Al2P2Se6(011) slab (P21/c), from the bulk band edges
functional: ML-hybrid DFT (HSE06)
VBM depth below vacuum: 6.3 eV

Sr2GeSe (Amm2)
functional: ML-DFT (r2SCAN)
shear modulus G: 28 GPa

β-Ga1.5Al0.5O3/β-Al1.25In0.5Ga0.25O3 heterostructure on a (−201) β-Ga2O3 substrate
functional: an ML model of a dielectric-dependent hybrid + spin-orbit coupling
remark: this method failed a lab check
valence band discontinuity ΔE_v (positive if higher in β-Al0.5Ga1.5O3): -0.1 eV

tetragonal zinc germanium phosphide (110) on top of hexagonal barium nickelate (11-20)
functional: ML-r2SCAN+rVV10
remark: this method failed a lab check
work of interfacial separation: 1.4 J m⁻²

Zr2La4Te3SN4 (Ama2)
functional: ML-DFT (r2SCAN)
static dielectric constant ε_0: 25

Ru2O6S (P21)
functional: ML-r2SCAN+rVV10
plasma frequency ω_p: 1.5 eV

amorphous Sb12Si3Se85
functional: ML-r2SCAN+D3
remark: a learned potential made the glass
energy of formation (E_form): 0.0 eV/atom

Sn2AuMg4 (Cmmm)
functional: ML-DFT (r2SCAN)
plasma frequency ω_p: 5.7 eV

Al2Si2O7 (P-31m), Al migration by the interstitial mechanism, charge: 2, path: the easiest
functional: ML-HSE06 on a learned potential's paths
barrier height for migration: 1.7 eV

hexagonal indium nitride (11-20) on top of cubic ScNiBi(110)
functional: ML-r2SCAN+rVV10
remark: this method failed a lab check
work of interfacial separation: 2.0 J m⁻²

tetragonal molybdenum disilicide (001)/cubic strontium oxide (100) interface
functional: ML-r2SCAN+rVV10 with HSE06 band edges
remark: this method failed a lab check
n-type Schottky barrier: 1.8 eV

InScS2(001) slab (C2/c)
functional: ML-r2SCAN+rVV10
surface energy σ: 0.3 J m⁻²

a-SiTeS (atomic ratio Si:Te:S = 13:64:23)
functional: ML-r2SCAN with HSE06's shift
remark: a learned potential made the glass; this method failed a lab check
estimated band gap energy by the Tauc method: 0.7 eV

Cs4Cd2SnGe (Amm2)
functional: ML-hybrid DFT (HSE06)
estimated bandgap: 0.6 eV

In0.5Ga0.5As0.875Sb0.125/Ga0.25In0.75Sb heterostructure on a (110) AlAs0.71Sb0.29 substrate
functional: ML-HSE06 + spin-orbit coupling
remark: this method failed a lab check
valence band discontinuity ΔE_v (positive if higher in In0.5Ga0.5As0.875Sb0.125): -1.0 eV

GeS2(110) slab (I-4)
functional: ML-DFT (r2SCAN)
surface energy σ: 0.4 J m⁻²

Al2LaAs2(10-12) slab (P63/mmc)
functional: ML-DFT (r2SCAN)
surface energy σ: 0.7 J m⁻²

Ni3Cs2S4 (P63/mmc), N at the S position
functional: ML-hybrid DFT (HSE06)
remark: further charges may be stable
donor level (+/0) above E_v: 0.3 eV

InLa3Te2 (Immm)
functional: ML-DFT (PBEsol)
shear modulus G: 26 GPa

PbCdCrMgO7 (Imma)
functional: ML-r2SCAN+rVV10
estimated bandgap: 1.1 eV

a-SiO2/(Pb,Zr)O_x/a-HfO2 (Pb:Zr = 75:25 in the interlayer)
functional: ML-DFT (r2SCAN)
remark: a learned potential made the glass; this method failed a lab check; the HfO2 is largely crystalline
ΔV_th: -0.73 V

cadmium(0001)/ML molybdenum disulfide junction
functional: ML-r2SCAN+rVV10
unrelaxed W_sep: 0.5 J m⁻²

BiDy3Rb2K2Se8 (P-1)
functional: ML-r2SCAN+rVV10
CBM effective mass: 0.9 mₑ

nickel(001) coating on Sn-terminated zirconium tin carbide (0001)
functional: ML-r2SCAN+rVV10
remark: this method failed a lab check
work of separation (WoS): 3.6 J m⁻²

CdZnGeSe4 (I-4)
functional: ML-r2SCAN+rVV10
E_form: -0.6 eV/atom

YScAs2Ir2 (I-4)
functional: ML-DFT (r2SCAN)
electrical resistivity at 300 K: 100 uOhm cm

Pt5Cu2Mg (P-4m2)
functional: ML-DFT (r2SCAN)
plasma frequency ω_p: 4.6 eV

Cs3K3Fe4Cl16 (Pmmm)
functional: ML-hybrid DFT (HSE06)
estimated bandgap: 0.7 eV

Sn8Se7S (P-1)
functional: ML-r2SCAN+rVV10
incompressibility: 29 GPa

gallium arsenide/In0.9375Ga0.0625As0.625P0.375 heterostructure on a (110) Al0.4375Ga0.5625P substrate
functional: ML-HSE06 + spin-orbit coupling
remark: this method failed a lab check
valence band discontinuity ΔE_v (positive if higher in GaAs): -0.2 eV

In2YCa3(010) slab (Pmc21)
functional: ML-DFT (r2SCAN)
work function Φ: 3.1 eV

Ir3VMg2Ge4 (P-4m2)
functional: ML-DFT (r2SCAN)
plasma frequency ω_p: 3.3 eV